Rough figures, taken from calculations and perturbed at random

approximate HSE06 predicts that Al on Ge's site next to Al on Ge's site in alpha-quartz GeO2 (space group P3121) has a binding energy of the complex (Al_Ge⁻ + Al_Ge⁻ → (Al_Ge-Al_Ge)²⁻, positive = bound) of -0.86 eV.